Estimated by a model fitted to DFT

Compound  Symmetry  Case  Theory  Binding energy (positive if they attract) (Re_W(-1) + Na_i(+1) → Re_W–Na_i(0)) [eV]
2H-WSe2  P63/mmc  Re on W's site next to interstitial Na  ML-DFT-HSE06  0.4